These calculated values have been blurred a little, so none is exact

Crystal	Space group	System	Functional	Remark	Result
Mo	-	Ni_Mo bound to a nearest-neighbour Mo vacancy, bcc	approximate r2SCAN	-	long-range migration barrier (in all three dimensions) 1.16 eV
Hf0.5Zr0.5O2 in hafnia's polar orthorhombic form, with Hf and Zr in alternate (001) planes	-	complex of substitutional La on the Hf sublattice and Ta at a Hf site	approximate HSE06	the host may rearrange around La_Hf–Ta_Hf(+2); the host may rearrange around La_Hf(+1)	reaction energy gain for La_Hf(+1) + Ta_Hf(+1) → La_Hf–Ta_Hf(+2) 0 eV
α-Al2O3	-	C on the O sublattice as a nearest neighbour of the V_O defect	approximate HSE06	-	binding energy (attraction positive) for C_O(-1) + v_O(0) → C_O–v_O(-1) 0.56 eV
monoclinic HfO2	P21/c	Lu substituting for Hf next to substitutional Sn on the Hf sublattice	approximate HSE06	-	E_B (neutral) -0.13 eV
tungstenite (WS2)	P63/mmc	vacancy left by a missing W atom paired with a single W vacancy at nearest-neighbour distance	approximate HSE06	v_W–v_W(-2) may not be converged; the host may rearrange around v_W–v_W(-1)	-1/-2 level below the conduction band minimum 0.9 eV
GaSb	-	+1 state of interstitial Li atoms, zinc-blende	approximate r2SCAN	-	migration barrier (in all three dimensions) 0.2 eV
In2O3	Ia-3	Fe migration by the vacancy mechanism, bixbyite, on In's site, paired with a vacancy of In, charge -3, unpaired electrons: 5	approximate r2SCAN	-	diffusion barrier (in all three dimensions) 2.15 eV
wurtzite ZnO	-	Cu occupying one Zn site directly beside one Sn atom in place of a host Zn atom	approximate HSE06	-	E_B (neutral) 0.94 eV